According to ML-r²SCAN+rVV10, trigonal NaSb4Te7 (P-3m1, no. 164) has a plasma frequency of 1.60 eV.